| Formula | Space group | Case | Functional | Remark | Result |
|---|---|---|---|---|---|
| copper aluminum oxide (10-10) [P6$_{3}$/mmc]/lead fluorobromide (001) [P4/nmm] heterojunction | - | - | ML-r²SCAN+rVV10 with HSE06 band edges | - | VBO (CuAlO$_{2}$ relative to PbBrF) 1.62 eV |
| Er$_{5}$Si$_{3}$/gallium phosphide (001) interface | - | - | ML-r²SCAN | - | specific interfacial energy -0.77 J/m² |
| SiLaO$_{x}$N$_{y}$ glass (Si:La = 75:25, O:N = 78:22) | - | - | an ML model of a learned potential | - | ρ 3.61 g/cc |
| Hf$_{3}$In$_{2}$Pd$_{7}$Pt$_{3}$(0001) slab | P-3m1, No. 164 | - | ML-r²SCAN | - | specific surface energy 1.18 J/m² |
| AlBO$_{x}$N$_{y}$ glass (Al:B = 85:15, O:N = 36:64) | - | - | ML-r²SCAN+rVV10 | a learned potential made the glass | tensile modulus 203 GPa |
| SrZr$_{x}$Hf$_{1-x}$O$_{3}$ (x = 0.5)/La$_{0.5}$Bi$_{0.5}$Al$_{0.25}$Sc$_{0.75}$O$_{3}$ heterojunction on a (001) SrTiO$_{3}$ substrate | - | - | an ML model of a dielectric-dependent hybrid with spin–orbit coupling | this method failed a lab check | CBO (La$_{0.5}$Bi$_{0.5}$Al$_{0.25}$Sc$_{0.75}$O$_{3}$ relative to SrZr$_{0.5}$Hf$_{0.5}$O$_{3}$) -1.14 eV |
| MgZn2S3 | I-4m2 | - | ML-r²SCAN+rVV10 | without LO-TO splitting | highest phonon wavenumber at q = 0 (without LO–TO splitting) 378 cm⁻¹ |
| B$_{0.57}$Ti$_{0.43}$O$_{1.715}$ glass | - | - | ML-r²SCAN+rVV10 | a learned potential made the glass | tensile modulus 67 GPa |
| Ho$_{2}$MgSiAg$_{2}$S$_{7}$ | P2$_{1}$/m, No. 11 | temperature: 300 | ML-r²SCAN | - | isotopically pure average lattice thermal conductivity at 300 K (r2SCAN, BTE) 0.78 W m⁻¹ K⁻¹ |
| Zr$_{2}$TiPd | P4/mmm, No. 123 | - | ML-r²SCAN | - | bare plasma frequency ω$_{pl}$ 3.18 eV |
| Ta$_{2}$Se–single-layer germanium selenide interface | - | - | ML-r²SCAN+rVV10 | - | unrelaxed interfacial cleavage energy 0.36 J/m² |
| Ni$_{0.49}$Mo$_{0.3}$Mg$_{0.05}$B$_{0.16}$ glass | - | - | ML-r²SCAN | a learned potential made the glass | formation energy per atom (E$_{form}$) 0.01 eV atom⁻¹ |
| Fe2Pt2Zn | R-3m | - | ML-LDA | - | shear modulus G 69 GPa |
| BaGa$_{4}$Se$_{7}$(01-11) slab | P3$_{1}$21, No. 152 | - | ML-r²SCAN+rVV10 | - | specific surface energy 0.55 J/m² |
| Si$_{0.42}$Se$_{0.12}$S$_{0.46}$ glass | - | - | an ML model of a learned potential | - | ρ 2.02 g/cc |
| Ba4CuAuS3 | P63/mmc | neutral S vacancy, S-rich | ML-r²SCAN | - | defect formation energy 4.93 eV |
| Ti$_{4}$Zn$_{2}$O | C2/m, No. 12 | $\mathrm{Vac_{O}}^{0}$ center, O-rich | ML-r²SCAN | - | defect formation energy 6.27 eV |
| Ba$_{2}$NpCeO$_{6}$ | P-1, No. 2 | - | ML-r²SCAN | - | m$_{h}$* 12.0 mₑ |
| Y$_{2}$CoTa$_{2}$N$_{5}$ | C2/c, No. 15 | - | ML-r²SCAN | - | estimated electronic band gap 0.00 eV |
| MnC3 | Amm2 | - | ML-r²SCAN | - | B$_{0}$ 156 GPa |
| BaSrYB2O6F | P-1 | - | ML-HSE | - | high-frequency dielectric constant ε$_{∞}$ 2.86 |
| Ir | Fm-3m, No. 225 | single zinc impurity atom | ML-r²SCAN | - | ΔH$_{sol}$ (elemental solute reference) -0.20 eV |
| BaCa$_{7}$H$_{16}$ | P2$_{1}$/c, No. 14 | - | ML-r²SCAN | - | B$_{0}$ 40.0 GPa |
| La$_{6}$ScMg$_{5}$ | Cmmm, No. 65 | - | ML-r²SCAN | - | bare plasma frequency ω$_{pl}$ 2.19 eV |
| Ba$_{4}$Si$_{4}$SnSbO$_{14}$ | P6$_{3}$/mmc, No. 194 | - | ML-r²SCAN+U and HSE06 | - | static relative permittivity 15.8 |
| CuTiMoO$_{6}$ | Ibam, No. 72 | - | ML-r²SCANh | - | high-frequency dielectric constant ε$_{∞}$ 4.85 |
| MgVO3 | Cmcm | - | ML-GW (G0W0@r²SCAN) | - | estimated electronic band gap 3.79 eV |
| Si$_{0.47}$Ca$_{0.4}$Mg$_{0.13}$O$_{1.47}$ glass | - | - | ML-r²SCAN+rVV10 | a learned potential made the glass | ρ 2.81 g/cc |
| NbInSi$_{2}$ | I4mm, No. 107 | - | ML-r²SCAN | - | bare plasma frequency ω$_{pl}$ 3.13 eV |
| Ti$_{3}$NbB$_{3}$O$_{13}$ | R3, No. 146 | - | ML-r²SCAN | - | static relative permittivity 19.8 |
| potassium niobate/NaSbSe$_{3}$ heterojunction on a (001) SmScO$_{3}$ substrate | - | - | an ML model of a dielectric-dependent hybrid with spin–orbit coupling | this method failed a lab check | CBO (NaSbSe$_{3}$ relative to KNbO$_{3}$) 0.23 eV |
| GdB2O4Cl | Pc | - | ML-r²SCAN+rVV10 | - | B$_{0}$ 86 GPa |